Surrogate-model predictions

| Crystal | Space group | System | Functional | Migration barrier [eV] |
|---|---|---|---|---|
| ZnTe | F-43m, #216 | aluminum hopping between interstitial positions, zinc-blende, q=+1 | ML-estimated DFT (r2SCAN) | 1.01 |
| TiN | Fm-3m, #225 | fluorine–vacancy pair moving on the titanium sublattice, rock-salt | ML-estimated DFT (r2SCAN) | 3.52 |
| Si | Fd-3m, #227 | bismuth hopping between interstitial positions, diamond-cubic, q=+3 | ML-predicted hybrid DFT (HSE06) | 1.64 |
| Si2N2O | Cmc21, #36 | sulfur–vacancy pair moving on the nitrogen sublattice, orthorhombic, q=-2 | ML-predicted DFT (r2SCAN) | 4.73 |